Estimated by a model fitted to DFT

- tetragonal Zr2Ni (211)/trirutile MgSb2O6 (100) junction: ML-r2SCAN+rVV10 (remark: this method failed a lab check: work of separation) work of separation 4.76 J m-2
- tetragonal Co2B (110)/hexagonal Zr5Al3C (0001) junction: ML-r2SCAN+rVV10 work of separation 4.58 J m-2
- tetragonal V8N (100)/D03 LaMg3 (110) junction: ML-r2SCAN+rVV10 work of separation 2.98 J m-2
- Pm-3m TmIn3(100) on C2/m Ga4GeO8(201): ML-r2SCAN+rVV10 (remark: this method failed a lab check: work of separation) work of separation 1.91 J m-2
- Fm-3m Fe3Al(110) on Fm-3m YN(100): ML-r2SCAN+rVV10 (remark: this method failed a lab check: work of separation) work of separation 1.92 J m-2
- tetragonal Zr3Te (110)/B2 HoRh (110) junction: ML-r2SCAN+rVV10 work of separation 3.13 J m-2
- orthorhombic Cu3Sn (100)/trigonal Ta2C (0001) junction: ML-r2SCAN+rVV10 work of separation 3.77 J m-2
- hexagonal ScB2 (11-20)/cubic YN (100) junction: ML-r2SCAN+rVV10 (remark: this method failed a lab check: work of separation) work of separation 1.95 J m-2
- cubic LaPb3 (110)/hexagonal Re (0001) junction: ML-r2SCAN+rVV10 work of separation 2.29 J m-2
- cubic Sc3InN (100)/tetragonal SnO (001) junction: ML-r2SCAN+rVV10 (remark: this method failed a lab check: work of separation) work of separation 0.82 J m-2
- hexagonal LaGa2 (10-12)/cubic CsH (110) junction: ML-r2SCAN+rVV10 (remark: this method failed a lab check: work of separation) work of separation 0.9 J m-2
- orthorhombic IrSi (101)/rock-salt LaBi (100) junction: ML-r2SCAN+rVV10 work of separation 1.71 J m-2
- α-Ga (111)/cubic Nb3Pt (110) junction: ML-r2SCAN+rVV10 work of separation 3.95 J m-2
- Pd(001) on Si-ended Mo5Si3(110) (W5Si3 structure): ML-r2SCAN+rVV10 (remark: this method has passed no lab check, and failed one on pairs that react) work of separation 4.12 J m-2
- Pm-3m LaSn3(100) on P4132 Nb3Al2C(100): ML-r2SCAN+rVV10 work of separation 2.73 J m-2
- Pa-3 PtP2(100) on F-43m CuBr(110): ML-r2SCAN+rVV10 work of separation 0.87 J m-2
- cubic Cu3Au (110)/orthorhombic SiS2 (110) junction: ML-r2SCAN+rVV10 (remark: this method failed a lab check: work of separation) work of separation 0.55 J m-2
- P63/mmc Tb(10-10) on C2/c YNbO4(010): ML-r2SCAN+rVV10 (remark: this method failed a lab check: work of separation) work of separation 1.56 J m-2
- TaN (10-10) (P-6m2)/C15 YNi2 (100) junction: ML-r2SCAN+rVV10 work of separation 2.76 J m-2
- hexagonal TaSi2 (10-11)/cubic LaSb (100) junction: ML-r2SCAN+rVV10 work of separation 1.63 J m-2
- cubic KCl (110)/tetragonal PbTiO3 (210) junction: ML-r2SCAN+rVV10 work of separation 0.7 J m-2
- hexagonal Ni3N (10-11)/monoclinic TaSb2 (10-1) junction: ML-r2SCAN+rVV10 work of separation 2.79 J m-2
- tetragonal CuAl2 (101)/orthorhombic Co2Si (001) junction: ML-r2SCAN+rVV10 work of separation 3.75 J m-2
- A15 Cr3Si (100)/AlB2-type YSi2 (10-10) junction: ML-r2SCAN+rVV10 work of separation 3.48 J m-2
- cubic Fe (110)/tetragonal ZrSiSe (001) junction: ML-r2SCAN+rVV10 work of separation 1.55 J m-2
- cubic RuAl (100)/monoclinic MnPS3 (001) junction: ML-r2SCAN+rVV10 (remark: this method failed a lab check: work of separation) work of separation 2.85 J m-2
- Pm-3m AuZn(100) on Fm-3m BaF2(110): ML-r2SCAN+rVV10 (remark: this method failed a lab check: work of separation) work of separation 0.59 J m-2
- P6/mmm TaB2(10-11) on Fm-3m Co(110): ML-r2SCAN+rVV10 work of separation 3.59 J m-2
- Pm-3n V3Ge(100) on Pm-3m YPd3(100): ML-r2SCAN+rVV10 work of separation 3.86 J m-2
- tetragonal PdHg (101)/orthorhombic PtGe2 (101) junction: ML-r2SCAN+rVV10 work of separation 2 J m-2
- Pnma Ni3B(001) on R-3m Sr2NBr(0001): ML-r2SCAN+rVV10 (remark: this method failed a lab check: work of separation) work of separation 0.69 J m-2
- fcc Au (100)/A15 Cr3Si (100) junction: ML-r2SCAN+rVV10 work of separation 3.02 J m-2